Machine-learning estimates, not calculations

Crystal; Theory; Remark; Work of separation [J/m²]
Lu (10-10) (P63/mmc)/Yb (100) (Fm-3m); estimated r²SCAN+rVV10; -; 1.82
Cmcm TaB(010) on Fd-3m Si(110); estimated r²SCAN+rVV10; this method failed a lab check: work of separation; 4.53
W5Si3 (110) (I4/mcm)/ZrRh3 (110) (Pm-3m); estimated r²SCAN+rVV10; -; 4.97
TiSb2 (101) (I4/mcm)/LaCu2 (10-11) (P6/mmm); estimated r²SCAN+rVV10; -; 2
SrAg5 (11-21) (P6/mmm)/Ti2GaC (0001) (P63/mmc); estimated r²SCAN+rVV10; -; 2.82
Ar (100) (Fm-3m)/FeS2 (100) (Pa-3); estimated r²SCAN+rVV10; -; 0.19
TiSi2 (010) (Cmcm)/HfSe3 (001) (P21/m); estimated r²SCAN+rVV10; this method failed a lab check: work of separation; 1.79
Ti2GaC (0001) (P63/mmc)/Bi2Se3 (0001) (R-3m); estimated r²SCAN+rVV10; this method failed a lab check: work of separation; 3.15